Learned estimates of DFT results:

[ML-r2SCAN] IrSn₂ on a BAs(110) substrate: γ_int = 1.35 J/m²
[an ML model of a dielectric-dependent hybrid + SOC] K₀.₅Ag₀.₅NbO₃/BaSnO₃ heterojunction, pseudomorphic on KTa₀.₅Nb₀.₅O₃(001) (remark: this method failed a lab check): valence band offset Ev(K₀.₅Ag₀.₅NbO₃) − Ev(BaSnO₃) = 0.85 eV
[ML-RPBE] MnHfB₄ [Cmmm, no. 65], (201) facet: E_ads of CO (RPBE) = -1.45 eV
[ML-r²SCAN+rVV10] C₈H₁₆N₄O₅ [P1̄, no. 2]: bulk modulus B = 17.6 GPa
[ML-r2SCAN] PdIn₂Sc [P2/c, no. 13]: plasma frequency = 3.65 eV
[ML-r2SCAN] CdTi(BO3)2 [P-1]: shear modulus μ = 64 GPa
[ML-r²SCAN+U+rVV10] Mn₃Sb₂O₄Cl₄ [Cmce, no. 64] (remark: without LO-TO splitting): maximum zone-center phonon frequency (no LO-TO splitting) = 711 cm-1
[an ML model of the study of a defect (r²SCAN+rVV10, against HSE06's band edges)] In6AsP5 [P3m1], interstitial H (remark: further charges may be stable): defect formation energy E_f (EF at midgap, most favorable chemical potentials) = 1.60 eV
[ML-HSE06] NaCrP2S6 [Fdd2], Co on Na's site (remark: further charges may be stable): trap level Et − Ev (0/-) = 2.96 eV
[ML-r²SCAN+rVV10] amorphous Ta52Ti30Si18 oxide (remark: a learned potential made the glass): Young's modulus = 89 GPa
[ML-r2SCAN] Hg-doped W at 600 K: ΔG_seg (bulk → GB) = -1.77 eV
[ML-r²SCAN+rVV10 with HSE06 band edges] YPO₄(100) (zircon structure) covered by V(110): barrier height ΦBn = 3.11 eV